Calculated results with some random noise added

| Compound | Case | Functional | Remark | Complex binding energy (positive = bound) for neutral pair from neutral constituents [eV] |
|---|---|---|---|---|
| ferroelectric orthorhombic hafnium oxide | (Sr_Hf–Al_Hf) defect complex | approximate DFT-HSE06 | the host may rearrange around Al_Hf–Sr_Hf(0) | 0.78 |